Estimates, from a fitted model

For each compound: ML-estimated lattice constant a [nm]; ML-estimated highest phonon frequency [cm⁻¹]
EuAl2Au10 (P42/nnm), 0.84 230
Ca6H6C2O13 (P3), 0.68 3200
I44Nb16Nd (R-3), 1.07 260
tetragonal K0.87Li0.13Ru4O8 (I4/m, no. 87), 0.95 750
rhombohedral La0.8Sr0.2CoO3 (R-3c, no. 167), 0.588 680
tetragonal Y2CdO4 (I4/mmm, no. 139), 0.66 600
rhombohedral FeRhF6 (R-3c, no. 167), 0.507 590
tetragonal CaCu2As2 (I4/mmm, no. 139), 0.411 220
cubic Mg2.88Al0.12Ni20B6 (Fm-3m, no. 225), 1.17 580
tetragonal TbCaTaO (P4/nmm, no. 129), 0.419 420
MgZnBi2 (Fm-3m), 0.531 200
GaNaNi (P213), 0.527 290
NiSb0.9As0.1S (P213), 0.623 350
cubic Rb2LiCrF6 (Fm-3m, no. 225), 0.68 550
Rb2Zn2(SO4)3 (P213), 0.97 1300
rhombohedral Rb0.7K0.3ErS2 (R-3m, no. 166), 0.408 280
cubic ErClNi4 (F-43m, no. 216), 0.67 320
cubic LiCuAlF6 (Fd-3m, no. 227), 0.68 700
Sn6Al2Ni (P-62m), 0.72 240
cubic Nd1.6Ce0.4O2.949 (I-43d, no. 220), 0.85 540
cubic PtW2O8 (P2_13, no. 198), 0.74 1000
cubic Ga2FeS3.4Se0.6 (Fd-3m, no. 227), 0.76 400
HoNi2B2N (I4/mmm), 0.359 980
tetragonal HfMn4V2 (I4/mmm, no. 139), 0.64 340